# Machine-learning estimates for real and hypothetical materials (not simulated directly)

crystal	space group	case	theory	remark	result
Sb6Te13	R-3m, No. 166	(10-14) face	ML-r²SCAN	-	E_vac − EF 4.8 eV
tetragonal Nb3B2 (100)/hexagonal MoTe2 (0001)	-	-	ML-r²SCAN+rVV10	this method failed a lab check	separation work 1.4 J/m2
NbLiI6	R-3, No. 148	(01-12) face	ML-r²SCAN+rVV10	-	valence band maximum below the vacuum level 6.3 eV
PbHfxTi1−xO3 (x = 0.75)/BiAlxSc1−xO3 (x = 0.75) heterojunction on a (001) SrTiO3 substrate	-	-	an ML model of a dielectric-dependent hybrid with spin–orbit coupling	this method failed a lab check	band offset CBM(second layer) − CBM(first layer) -0.3 eV
Pt6RhOs	P4/mmm, No. 123	-	ML-r²SCAN	-	plasma frequency ωp 5.1 eV
CoTi3O7	P-1	-	ML-r²SCAN	-	bulk modulus B0 200 GPa
TiNaKS3	P2_1/m, No. 11	-	ML-HSE06	-	predicted Eg 2.1 eV
a-Zn0.73Si0.27O0.96N0.21	-	-	ML-r²SCAN with HSE06's shift	a learned potential made the glass; this method failed a lab check	predicted Tauc gap 3.0 eV
La7AlAs8	F-43m	Al and La on each other's sites, charge: 0	ML-r²SCAN+rVV10	-	formation energy of a close antisite pair 2.6 eV
amorphous Sn47In35Zr18 oxide	-	-	ML-r²SCAN+rVV10	a learned potential made the glass	energy of formation from the elements -2.1 eV/atom
InP/InAs1−xPx (x = 0.8125) heterojunction on a (110) InP substrate	-	-	ML-HSE06 with spin–orbit coupling	this method failed a lab check	band offset CBM(second layer) − CBM(first layer) -0.1 eV
Pd16In3ScLa2	P4, No. 75	-	ML-r²SCAN	-	modulus of elasticity in shear 49 GPa
SnCdTl2Te4	I-42m, No. 121	(110) face	ML-r²SCAN	-	valence band maximum below the vacuum level 4.6 eV
ordered Cs0.25K0.25Rb0.5AtO3	Pnma, No. 62	(201) face	an ML model of the study of adsorption in HSE06 (starting from r²SCAN's structures)	-	F adsorption energy (HSE06) 1.4 eV
InSb/Al0.6875Ga0.3125As0.4375Sb0.5625 heterojunction on a (001) GaSb substrate	-	-	ML-HSE06 with spin–orbit coupling	this method failed a lab check	band offset VBM(first layer) − VBM(second layer) 0.7 eV
CuZn3O9As2	C2/m, No. 12	-	ML-r²SCAN	without LO-TO splitting	ω_max(Γ) 886 cm⁻¹